# Surrogate-model predictions for real and hypothetical materials

formula  symmetry  case  method  remark  result
amorphous SiO2/HfO2 stack with an oxide layer whose cations are 75% ytterbium and 25% magnesium  -  -  ML-DFT-r2SCAN  a learned potential made the glass; this method failed a lab check; the HfO2 is largely crystalline  threshold shift -0.29 V
Ga2Be2SnO7  P-42_1m  -  ML-DFT-r2SCAN  -  electron effective mass 0.4 m_e
Zn30Cu12Ni (301)  P4/mbm  -  ML-DFT-r2SCAN  -  work function 4.5 eV
Ca3CrN4  Pmn2_1  -  ML-DFT-r2SCAN  -  static dielectric constant 13
NiN2O2F4  Pmmn  -  ML-r2SCAN+rVV10  -  bulk modulus 44 GPa
Y3IrCu2Al3  P-62m  -  ML-DFT-r2SCAN  -  plasma frequency 3.7 eV
calcium fluoride (CaF2)  Pnma  Ce_Ca center  ML-r2SCAN with HSE06 band edges  further charges may be stable  transition level above valence band (0/-1) 9.0 eV
SrAl2B28  P1  -  ML-DFT-HSE06  -  predicted band gap 1.3 eV
amorphous SiO2/HfO2 with an oxide layer of 50% Ga and 50% Tl  -  -  ML-DFT-r2SCAN  a learned potential made the glass; this method failed a lab check; the HfO2 is largely crystalline  threshold shift -0.75 V
ScVO2(SeO3)2  P2_1/c  H_i center  ML-DD-RSH-CAM  further charges may be stable  transition level above valence band (+1/0) 1.7 eV
zinc oxide (10-10)/copper indium diselenide (110) heterojunction, fit 2  -  -  ML-r2SCAN+rVV10 with HSE06 band edges  -  valence offset (film less substrate) -1.7 eV
non-crystalline S-As-Ge (19 at.% As and 16 at.% Ge, balance S)  -  -  ML-r2SCAN+D3  a learned potential made the glass  predicted gap without tail states 2.4 eV
Im-3m W(110) on I-42d AgGaS2(101)  -  -  ML-r2SCAN+rVV10 with HSE06 band edges  this method failed a lab check  electron barrier 0.7 eV
Ba2Pd6PtGe  C2/m  -  ML-DFT-HSE06  -  predicted band gap 0.0 eV
non-crystalline Ge-S-Si-Te-Sb (28 at.% S, 11 at.% Si, 9 at.% Te and 7 at.% Sb, balance Ge)  -  -  ML-r2SCAN+D3  a learned potential made the glass  formation energy -0.1 eV/atom
Y0.7Si0.3O1.65 in contact with single-layer molybdenum diselenide  -  -  ML-r2SCAN with hybrid band edges  a learned potential made the glass; this method failed a lab check  electron barrier 2.9 eV
NaMgBr3  R-3  -  ML-DFT-r2SCAN  -  bulk modulus 26 GPa
lithium antimonate (LiSbO3)  R-3c  (01-18)-oriented surface  ML-DFT-r2SCAN  -  ionization potential 7.1 eV
Na4SnSe4  R-3m  -  ML-r2SCAN+rVV10  -  electron effective mass 0.3 m_e
Ba3Tb6Ta6Ir13Rh11  P-3m1  -  ML-DFT-r2SCAN  -  formation energy -0.8 eV/atom
Td-WTe2/single-layer phosphorene junction  -  -  ML-r2SCAN+rVV10  -  unrelaxed work of separation 0.3 J/m²
Ca2GaSbO6  R-3  -  ML-r2SCAN+rVV10  -  predicted band gap 3.2 eV
amorphous SiO2/HfO2 stack with an oxide layer whose cations are 50% tellurium and 50% tungsten  -  -  ML-DFT-r2SCAN  a learned potential made the glass; this method failed a lab check; the HfO2 is largely crystalline  threshold shift -0.72 V
Ni14AlGe  P4/mmm  -  ML-DFT-r2SCAN  -  shear modulus 92 GPa